| compound | symmetry | system | functional | remark | result |
|---|---|---|---|---|---|
| WIr15O32 | P6/mmm, hexagonal | - | ML-r²SCAN+U | - | elastic shear modulus 105 GPa |
| YB2 (10−11) with a Ta (110) overlayer | - | - | ML-r²SCAN+rVV10 | this method failed a lab check | W_sep 3.56 J m⁻² |
| Tb3ONS2 | C2/m, monoclinic | evaluated at temperature T = 300 K | ML-r2SCAN meta-GGA | - | lattice thermal conductivity κ_pure of isotopically pure material 6.9 W m⁻¹ K⁻¹ |
| LaN/InGaN (18.75% In) heterojunction grown on GaN(0001) | - | - | ML-HSE06 with spin–orbit coupling | this method failed a lab check | ΔEc (second layer relative to the first layer) 0.11 eV |
| RhSb2O6 | P-31m, trigonal | - | ML-r2SCAN meta-GGA | - | estimated energy band gap 0.00 eV |
| Co6Ga12O25 | P3m1, trigonal | - | ML-r2SCAN meta-GGA | - | elastic shear modulus 78 GPa |
| MnBiAgCl6 | P-31c, trigonal | - | ML-r²SCAN+U+rVV10 | - | effective mass of a hole (m*h) 2.79 m0 |
| Pm-3m TbHg (100)/C2/c Ta2O5 (100) contact | - | - | ML-r²SCAN+rVV10 with HSE06 band edges | this method failed a lab check; 4f levels left out | electron injection barrier 0.36 eV |
| P4132 Nb3Al2C (100)/I4/mmm K2MgH4 (001) contact | - | - | ML-r²SCAN+rVV10 with HSE06 band edges | this method failed a lab check | electron injection barrier 1.13 eV |
| Tl2ScInS4 | R-3m | - | ML-HSE06 hybrid DFT | - | ion-clamped dielectric constant 7.87 |
| Mg4B6O12Se | I-43m, cubic | - | ML-HSE06 hybrid DFT | - | estimated energy band gap 7.04 eV |
| NbMo5C6 | C2/m, monoclinic | - | ML-r2SCAN meta-GGA | - | E_f -0.11 eV/atom |
| amorphous Al0.5Ho0.5O1.09N0.27/GaN interface | - | - | ML-r²SCAN with hybrid band edges | a learned potential made the glass; this method failed a lab check; 4f levels left out | conduction-band offset ΔEc (barrier for electrons) 1.56 eV |
| AgNbO3/PbSnO3 heterojunction grown on SrZr0.5Sn0.5O3(001) | - | - | an ML model of a dielectric-dependent hybrid with spin–orbit coupling | this method failed a lab check | ΔEc (second layer relative to the first layer) 0.62 eV |
| Tb15AuO32 | Cm, monoclinic | - | ML-HSE06 hybrid DFT | 4f levels left out | estimated energy band gap 3.46 eV |
| Zn | Im-3m | dilute Se solute | ML-r2SCAN meta-GGA | - | dissolution energy from the elemental solute 0.69 eV |
| α-Ga2O3 (0001) contacted by ScCu | - | - | ML-r²SCAN with HSE06 band edges | this method failed a lab check | electron injection barrier -0.08 eV |
| CaCuSn2 | Cmcm | - | ML-r2SCAN meta-GGA | - | estimated energy band gap 0.00 eV |
| Pmc21 AlInN2 (100) [wurtzite (11-20)]/I-42d ZnSiAs2 (100) heterointerface, lattice match 4 | - | - | ML-r²SCAN+rVV10 with HSE06 band edges | - | ΔEv (film relative to the substrate) -1.33 eV |
| Cu2InTi2Na2S7 | P-1, triclinic | - | ML-HSE06 hybrid DFT | - | estimated energy band gap 0.75 eV |
| Ni5Mg3O10 | P1, triclinic | - | ML-r²SCAN+U | - | E_f -1.66 eV/atom |
| SnPd2Ti2Ge | Pm, monoclinic | temperature: 300 | ML-r2SCAN meta-GGA | - | isotopically pure average lattice thermal conductivity at 300 K (r2SCAN, BTE) 12.7 W m⁻¹ K⁻¹ |
| amorphous Sr0.56Si0.32Ta0.12O1.19N0.21 | - | - | an ML model of a learned potential | - | ρ 4.47 g/cm3 |
| HfTe | P-6m2, hexagonal | (11-20) surface plane | ML-r2SCAN meta-GGA | - | WF 3.59 eV |
| Ag2BiCuSe4 | P-31m | (21-30) surface | ML-r²SCAN+rVV10 | - | surface energy per unit area 0.49 J m⁻² |
| BaPr2ZnSeO6 | Pnnm | (010) surface | ML-r²SCAN+rVV10 | 4f levels left out | VBM depth below vacuum 4.28 eV |
| Ni2CaSi | Pnma, orthorhombic | - | ML-r²SCAN, quasi-harmonic to first order | - | r²SCAN orientation-averaged coefficient of linear thermal expansion at 300 K 12.3 ppm/°C |
| AlAs/GaAsP (25% P) heterojunction grown on In0.125Ga0.875P(001) | - | - | ML-HSE06 with spin–orbit coupling | this method failed a lab check | ΔEv (first layer relative to the second layer) -0.45 eV |
| InAlAs (75% In)/InAsP (68.75% P) heterojunction grown on InAs(001) | - | - | ML-HSE06 with spin–orbit coupling | this method failed a lab check | ΔEv (first layer relative to the second layer) 0.10 eV |
| Li2S2 | C2/m, monoclinic | Cl_{S} | ML-r²SCAN with HSE06 band edges | further charges may be stable | ε(0/-) − Ev 1.37 eV |
| GaAsSb (68.75% Sb)/In0.6875Al0.3125As0.875Sb0.125 heterojunction grown on InP(110) | - | - | ML-HSE06 with spin–orbit coupling | this method failed a lab check | ΔEv (first layer relative to the second layer) 0.47 eV |
| V6O5F19 | P1, triclinic | - | ML-r²SCAN+U+rVV10 | - | estimated energy band gap 1.53 eV |